formula & space group & theory & remark & result \\
\hline
InAs/In$_{0.3125}$Al$_{0.6875}$As$_{0.875}$P$_{0.125}$ heterojunction (substrate: InP(001)) & - & ML-HSE06+SOC & this method failed a lab check & E$_{c}$(second layer) - E$_{c}$(first layer) 1.0 eV \\
Fe$_{7}$Ge$_{3}$S$_{13}$ & Cc & ML-r²SCAN & without LO-TO splitting & highest-frequency Γ mode without LO–TO splitting 401 cm⁻¹ \\
ZnTe(001)–YAu interface & - & ML-r2SCAN with HSE06 band edges & this method failed a lab check & E$_{c}$ − E$_{F}$ at the interface 0.7 eV \\
MgZrPd$_{6}$ & I4mm & ML-r²SCAN & - & r2SCAN plasma frequency 3.8 eV \\
Fd-3m MgIn2S4(100) on F-43m AlP(100) & - & ML-r2SCAN+rVV10 with HSE06 band edges & - & E$_{v}$(film) - E$_{v}$(substrate) -0.5 eV \\
amorphous Si27Te58Ge15 & - & an ML model of a learned potential & - & mass density 4.4 g/cc \\
Cs$_{6}$HBrCl$_{2}$F$_{2}$ & P4 & ML-r²SCAN & - & estimated energy gap 3.7 eV \\
NiAuP4 & P21/c & ML-r2SCAN+rVV10 & - & bulk modulus B$_{0}$ 139 GPa \\